Formula & Space group & Functional & Remark & Estimated least direct gap [eV] \\
\hline
K2Au2PaTe4 & C2/m, #12 & ML-HSE06 hybrid DFT & - & 1.37 \\
NbAsN2O10 & C2/c, #15 & ML-r2SCAN meta-GGA & - & 3.18 \\
Rb2ZrSnI4Cl4 & P21, #4 & ML-r2SCAN meta-GGA & - & 2.11 \\
Ca3Tm2Cu9NiO16 & P-1, #2 & ML-r2SCAN+U & 4f levels left out & 1.22 \\
Ca2MoO4 & Pbam & ML-r2SCAN meta-GGA & - & 0.71 \\
K2Ca2OSe2 & C2/m, #12 & ML-r2SCAN+rVV10 & - & 3.04 \\
HfZrPt2Sn2 & Pm, #6 & ML-r2SCAN meta-GGA & - & 1.44 \\
C12H9NO3W2 & P-1 & ML-HSE06 hybrid DFT & - & 2.56 \\
Th2CdZnP2N2 & Pccm & ML-HSE06 hybrid DFT & - & 1.27 \\
KAg3S2 & P-3m1, #164 & ML-r2SCAN+rVV10 & - & 2.20 \\
KBiVCl6 & C2/c, #15 & ML-r2SCAN+U+rVV10 & - & 2.40 \\
Np3AsS3 & I4132, #214 & ML-r2SCAN+rVV10 & - & 0.26 \\
LiIn7V7O28(ClO4) & P1, #1 & ML-r2SCAN meta-GGA & - & 2.74 \\
SrSnGeP2 & P42mc, #105 & ML-HSE06 hybrid DFT & - & 1.05 \\
BeIn4P4S & P-1, #2 & ML-GW (G0W0 from r2SCAN) & - & 1.89 \\
SrCu4Se3 & Cmcm & ML-r2SCAN meta-GGA & - & 0.27 \\
Mg4SnO5 & P4mm, #99 & ML-r2SCAN+rVV10 & - & 1.87 \\
Na2CeCoO4 & I-42m & ML-r2SCAN+U & - & 1.53 \\
Sr2GaCuO6 & Pm, #6 & ML-HSE06 hybrid DFT & - & 1.55 \\
Mn6Fe2O9 & P-31m, #162 & ML-HSE06 hybrid DFT & - & 2.57 \\
KGaF4 & C2/c, #15 & ML-HSE06 hybrid DFT & - & 8.02 \\
ZrSc9Ga5O23 & P-1, #2 & ML-GW (G0W0 from r2SCAN) & - & 6.45 \\
GdGeSbO6 & P312, #149 & ML-HSE06 hybrid DFT & - & 5.60 \\
BeAl2HgP2S2 & Aem2, #39 & ML-HSE06 hybrid DFT & - & 2.60 \\
BaLaBeFeO6 & Pc, #7 & ML-r2SCAN+U & - & 1.15 \\
Rb2Zn11S12 & P-4m2, #115 & ML-r2SCAN meta-GGA & - & 2.41 \\
Ge4H12N2O13Sr2 & P-1, #2 & ML-r2SCAN+rVV10 & - & 4.60 \\
BaCrO(BO3) & Pnma & ML-r2SCAN+U & - & 2.93 \\
Rb5Zn9SbBr26 & P-1, #2 & ML-HSE06 hybrid DFT & - & 3.96 \\
Zn14Si7TeSe32 & Pmma, #51 & ML-r2SCAN meta-GGA & - & 1.18 \\
Li2HfSe3 & R-3 & ML-r2SCAN+rVV10 & - & 2.06 \\
C9H6F3N & P21/c & ML-HSE06 hybrid DFT & - & 4.17 \\